Task: estimate the ML-r2SCAN+rVV10 result for a bilayer of CoGaPH₃O₃ (remark: this method failed a lab check).
Answer: work of separation 0.287 J/m²

Task: estimate the ML-HSE06 result for BaHfCl₆ in P2/m, #10.
Answer: predicted band gap 5.05 eV